Machine-learning estimates, not calculations

The As_Te-I_Te complex in zinc-blende CdTe in F-43m was studied in ML-HSE06, where its pair binding energy (As_Te(-1) + I_Te(+1) → As_Te–I_Te(0)) equals 0.37 eV.

Within ML-estimated HSE06, the nearest-neighbour configuration of a single F atom replacing C and the F_C substitutional defect in 4H-SiC (remark: shallow levels aren't counted) is found to have a +2/0 level, VBM-referenced of 2.15 eV.